Estimates for ideal, clean interfaces

K₂PtS₂ (001) (Immm) with a SrY₂O₄ (001) (Pnma) overlayer was studied in surrogate r2SCAN+rVV10, where its work of separation W_sep equals 0.46 J/m2.
Zn (0001) (P6₃/mmc) with an Al (110) (Fm-3m) overlayer was studied in surrogate r2SCAN+rVV10, where its work of separation W_sep equals 1.36 J/m2.
Within surrogate r2SCAN+rVV10, Pt (110) (Fm-3m) with a ThRh₃ (110) (Pm-3m) overlayer is found to have a work of separation W_sep of 5.32 J/m2.
Within surrogate r2SCAN+rVV10, Cmcm ZrSi(111) on Fm-3m Pd(111) is found to have a work of separation W_sep of 4.12 J/m2.